Neural-network predictions for materials that may not exist (not first-principles results)

compound & theory & remark & result \\
\hline
cubic CaO(100) on top of cubic SnS(100) & ML-r²SCAN+rVV10 & this method failed a lab check & W_sep 0.6 J/m2 \\
amorphous In2O3 on SiGe & ML-r²SCAN with hybrid band edges & a learned potential made the glass; this method failed a lab check & barrier height for electrons going from SiGe to In₂O₃ -1.3 eV \\